Estimates, from a fitted model

Columns: ML-estimated Poisson coefficient; ML-estimated Debye temperature [K]
Hf2Ti3P2C3 0.21, 547
ordered Cd0.5Hg0.5S 0.37, 179
F2 (P63/mmc) 0.27, 156
Al1.4Pt2.6 0.35, 283
Ni15As2 (R-3) 0.32, 395
NdSbSe2O 0.29, 215
Er2In6Ge3H2O19 0.33, 405
NaNiPS3 (No. 12) 0.27, 262
Cs2Cd3Ge2S8 0.28, 192
SrGa4Hg2S9 0.27, 240
lanthanum monoxide 0.30, 357
CsFeGeO4 0.30, 290
S0.97O0.03 0.29, 181
Ta0.92Hf0.08C0.98 0.23, 588
La0.57Ho2.43NbO7 0.27, 435
RbHSeS3 0.28, 167
Ta7CoO19 0.34, 411
Tm12Fe2Pb3 0.26, 200
rhenium mononitride 0.30, 441
Pt0.97S1.9Se0.1 0.22, 250
Pr2Zn3Cu9P7 0.29, 328
Ga6P 0.24, 288
Ga3Si7 0.23, 445
Cr2GeB 0.22, 565